Task: estimate the ML-r2SCAN with HSE06 band edges result for the ErAu–4H-SiC (000-1) interface (remark: this method failed a lab check; 4f levels left out).
Answer: Schottky barrier to the conduction band 1.83 eV

Task: estimate the ML-r²SCAN result for the Cs4(CN)Br3 (20-3) surface (Cm, #8).
Answer: ionization potential 5.11 eV